ML-DFT-r2SCAN predicts that a (1 0 2)-oriented GaSc4Pt3 surface (space group I4/mmm, tetragonal) has a WF of 3.45 eV. ML-r2SCAN+rVV10 predicts that Cmcm HfSi2(010) on F-43m BN(110) (remark: this method failed a lab check) has an interfacial work of separation of 1.91 J/m2. ML-DFT-PBEsol predicts that a (10-14)-oriented Cr2Pd2N surface (space group R-3m, rhombohedral) has a surface formation energy of 2.03 J/m2. ML-r2SCAN with HSE06's shift predicts that amorphous Ge24Nb76 (remark: a learned potential made the glass; this method failed a lab check) has an estimated Eg (Tauc) of 2.82 eV. ML-r2SCAN+rVV10 with HSE06 band edges gives ZrSiS(001) deposited on Sr2ZnN2(110) (remark: this method failed a lab check) an n-type Schottky barrier height of 0.92 eV. ML-DFT-r2SCAN predicts that amorphous Si77N23 at 2.821 g/cm³ (remark: a learned potential made the glass) has a zero-frequency dielectric constant of 17.1. ML-r2SCAN+rVV10 gives ZnSrCd2Se4 (space group P3m1, trigonal) (remark: without LO-TO splitting) a highest Γ-point phonon frequency of 226 1/cm. ML-r2SCAN on a learned potential's paths predicts that Cu vacancy hopping in Cu2Nb2O7 (space group Fdd2, orthorhombic) (ion charge: 2, path: the easiest) has a migration energy of 1.22 eV.